Machine-learning estimates, not calculations

ML-HSE06 predicts that As on Si's site next to interstitial C in Si2N2O (space group Cmc21) has an E$_{bind}$ (energy released on pairing) for ($\mathrm{As_{Si}}$-$\mathrm{C_{i}}$) (q = +2) formed from $\mathrm{As_{Si}}$ (q = +1) + $\mathrm{C_{i}}$ (q = +1) of -0.8 eV. estimated HSE06 predicts that the Mn-Mg pair ($\mathrm{Mn_{i}}$–$\mathrm{Mg_{Sc}}$) in cubic Sc$_{2}$O$_{3}$ (space group Ia$\bar{3}$, No. 206) (remark: shallow levels aren't counted) has a (2+/+) double donor level above the valence band of 2.19 eV. ML-predicted HSE06 gives the H-P pair ($\mathrm{H_{i}}$–$\mathrm{P_{O}}$) in alpha-Al$_{2}$O$_{3}$ (space group R$\bar{3}$c, No. 167) (remark: shallow levels aren't counted) a (2+/+) double donor level above the valence band of 2.15 eV. ML-estimated HSE06 gives Ta on Hf's site next to interstitial Ni in HfO2 (space group Pca21) (remark: shallow levels aren't counted) a (3+/2+) triple donor level above the valence band of 2.22 eV. ML-r2SCAN predicts that La interstitial migration in ZnSe (+3 charge state) has a migration barrier of 1.28 eV. estimated r2SCAN gives Pt migration by the interstitial mechanism in Si3N4 (space group P63/m) (β-phase, charge +1) a migration barrier of 0.52 eV. ML-estimated HSE06 gives the H-Pd pair ($\mathrm{H_{i}}$–$\mathrm{Pd_{Si}}$) in 3C-SiC an E$_{bind}$ (energy released on pairing) for neutral defects of 2.95 eV. surrogate HSE06 gives the N-Nb pair ($\mathrm{N_{i}}$–$\mathrm{Nb_{Sn}}$) in cassiterite (SnO$_{2}$) (remark: shallow levels aren't counted) a (4+/3+) transition level above the valence band of 0.39 eV. ML-HSE06 gives the Sc-Au pair ($\mathrm{Sc_{C}}$–$\mathrm{Au_{C}}$) in cubic diamond (C) (remark: shallow levels aren't counted) a (-/2-) double acceptor level above the valence band of 3.63 eV. estimated r2SCAN gives Ti migration by the interstitial mechanism in GaN (space group P63mc) (wurtzite, charge +1) a migration barrier of 1.85 eV. ML-HSE06 predicts that W on Si's site next to a vacancy of Si in diamond cubic Si (space group Fd-3m) has an E$_{bind}$ (energy released on pairing) for neutral defects of 3 eV. ML-estimated HSE06 predicts that O on Cu's site next to Sn on Cu's site in Cu2O (space group Pn-3m) has an E$_{bind}$ (energy released on pairing) for Fermi energy at the conduction band edge of 0.51 eV.